Neural-network predictions for materials that may not exist (not first-principles results):

- InPdSc [No. 189]: ML-DFT-r2SCAN R at λ = 550 nm 54 %
- RuPd6Zn [No. 123]: ML-DFT-r2SCAN R at λ = 550 nm 68 %